Q: What does ML-r2SCAN with HSE06 band edges give for interstitial Nb in Nb2Pd3Se8 (Pbam) (remark: further charges may be stable)?
A: The (0/+) level relative to the valence band maximum is 0.95 eV.

Q: What does ML-r2SCAN give for the (100) surface of CaAlTaO5 (C2/c) (from the bulk band edges)?
A: The ionization potential is 7.20 eV.